Output of a DFT surrogate for known or invented materials (not first-principles results)

amorphous Ta60Co40 oxide by ML-r²SCAN (remark: a learned potential made the glass) => static k value 17
In-Sn-Ge-O glass (cation ratio In:Sn:Ge = 59:28:13) by ML-r²SCAN (remark: a learned potential made the glass) => static k value 15
Si:H glass (18 at.% H, density 2.258 g/cm³) by ML-r²SCAN (remark: a learned potential made the glass) => static k value 15
amorphous Ba79Sr11Co6La4 oxide by ML-r²SCAN (remark: a learned potential made the glass) => static k value 18
Hf33.7B8.4O13.9N44 glass by ML-r²SCAN (remark: a learned potential made the glass) => static k value 23
Si-doped Nb2O5 glass (4 cation % Si) by ML-r²SCAN (remark: a learned potential made the glass) => static k value 23
amorphous Al69As31 oxide by ML-r²SCAN (remark: a learned potential made the glass) => static k value 9
amorphous Ta55Nb38Zr7 oxide by ML-r²SCAN (remark: a learned potential made the glass) => static k value 21
zinc-germanium-sulfur glass (27 at.% Zn, 46 at.% Ge and 27 at.% S) by ML-r²SCAN (remark: a learned potential made the glass) => static k value 18
Si0.07B0.93:H glass (14 at.% H, density 1.876 g/cm³) by ML-r²SCAN (remark: a learned potential made the glass) => static k value 12
Ta24.6Al4.3Ba3.6B3.6O37.7N26.2 glass by ML-r²SCAN (remark: a learned potential made the glass) => static k value 19
Pb-Bi-Ba-O glass (cation ratio Pb:Bi:Ba = 62:31:7) by ML-r²SCAN (remark: a learned potential made the glass) => static k value 19